ML-DFT-r2SCAN gives AlRhPdZn (Pmmm) a L* of 78.4.
ML-DFT-r2SCAN gives ErBiO3 (Cmc21) a universal elastic anisotropy index of 1.40.
ML-DFT-r2SCAN gives SmIrGe2 (Cmcm) a L* of 73.1.
ML-DFT-r2SCAN predicts that CsMg4(PO4)3 (C2/c) has an energy spacing of the two uppermost valence bands of 0.004 eV.
ML-DFT-r2SCAN gives ZnIr7 (Fm-3m) a universal elastic anisotropy index of 0.34.
ML-r²SCAN+U and HSE06 gives olivine MgNiSiO4 an optical reflectivity at photon energies below E_g of 0.075.
ML-r²SCAN+rVV10 shifted to the HSE06 gap predicts that CsErSiS4 (P212121) has a real refractive index (589 nm) of 2.20.
ML-r²SCAN shifted to the HSE06 gap predicts that Sr2HfO4 (I4/mmm) has a n(E ⊥ c) at 589 nm of 1.92.
ML-DFT-r2SCAN predicts that Sr7Sn(BO3)6 (R-3) (T/K = 300) has a heat-carrier mean free path (median) of 12.9 nm.
ML-r²SCAN+rVV10 shifted to the HSE06 gap predicts that Li3SbSe4 (Pna21) has a direct optical absorption onset E_onset at 10 μm⁻¹ of 2.99 eV.
ML-r²SCAN+rVV10 gives Au(001)/LaInO3(010) a separation between the metal and substrate slabs of 1.82 angstrom.
ML-DFT-r2SCAN gives NaLi3TiS4 (P-1) a conduction-band polaron binding energy of 182 meV.
ML-DFT-r2SCAN gives the (021) surface of KTaP2Se7 (C2) (from the bulk band edges) an electron affinity χ of 4.29 eV.
ML-r²SCAN+rVV10 and r²SCAN predicts that C5H10N7NaO2 (P-1) has an average longitudinal optical (LO) phonon energy of 42.9 meV.
ML-r²SCAN+rVV10 shifted to the HSE06 gap predicts that SrAgAsPbS5 (P63mc) has a long-wavelength birefringence of 0.142.
ML-DFT-r2SCAN predicts that ScMgPd14 (P4/mmm) has a lowest of the three principal unscreened plasma energies of 4.11 eV.